Surrogate-model predictions

crystal	theory	work of separation [J/m²]
P63/mcm Zr5Ge3(10-10) on Fm-3m CoSi2(111)	ML-estimated r2SCAN+rVV10	3.69